Estimates, from a fitted model

Columns: ML-estimated electron affinity [electron volts]; ML-estimated bulk modulus [gigapascals]; ML-estimated characteristic Debye temperature [K]; ML-estimated thermal conductivity λ [W/(m K)]
La3BP4, 3.33, 79, 326, 2.4
BaNaHS2, 1.38, 25.8, 228, 1.5
germanium monoxide (GeO), 3.72, 39.6, 380, 6.4
AlBiH9C3Br3, 2.90, 10.1, 163, 1.2
CH5N2PbF3, 2.40, 24.2, 241, 1.0
Sr3Ga2P4 (C2/c), 2.80, 53, 308, 2.3
BaAg2SnTe4, 4.24, 27.7, 142, 0.48
AuK, 2.02, 20.3, 147, 4.9
Bi0.47P0.53, 3.94, 43.8, 189, 7.3
PGeBr3N2O5, 4.08, 11.6, 173, 1.4
Cd0.02Zn0.98Se, 4.21, 63, 274, 9
Ca3PSb, 2.00, 44.8, 326, 2.0
Mg2ZnAs2 (#139), 3.27, 55, 321, 2.3
NaAg2F3, 3.86, 56, 232, 1.0
Cs2ScHgCl7, 3.40, 21.3, 161, 0.48
H4KC2S2As3, 3.02, 10.3, 187, 1.5
Tl6FeS4, 3.38, 24.7, 121, 0.54
Ru0.9Co0.1Te1.92, 4.10, 114, 305, 4.4
AlSnS3, 4.03, 32.5, 250, 1.4
CdHg4C6Br4N6O6, 3.45, 18.8, 156, 1.0
GaH3 (R-3c), 2.67, 9.6, 273, 5.5
Eu4P2O, 2.26, 58, 252, 1.6
Ba2SiS2Te2, 2.38, 31.9, 181, 0.8
Na2Ca2Zn2Ge2N6 (#12), 1.98, 98, 474, 3.5
CdHg(OCAs)4, 3.47, 18.5, 174, 2.0
RbNa2As, 1.64, 21.8, 221, 1.1
BeCu2SnSe4, 4.25, 66, 272, 3.3
boron monoxide (BO), 2.30, 43.1, 617, 64
Rb3EuOs3Cl18, 5.46, 13.4, 142, 0.9
AgMg2InSe4, 4.35, 48.4, 209, 1.4